Pt₃V₂ (Ibam)
functional: ML-HSE
estimated SOC-corrected band gap: 0.04 eV

MnHf₃Co₈ (P3̄m1)
functional: ML-r²SCAN+rVV10
ρ: 11.3 g cm⁻³

AlZrSbO6 (P42nm), neutral O vacancy
functional: ML-r²SCAN+U
net moment change per monovacancy (ΔM_vac): 0.001 μB

Gd₃V₃Ga₃AgAu₅ (Cm)
functional: ML-r²SCAN
root-mean-square Fermi velocity: 2.73 ×10⁵ m/s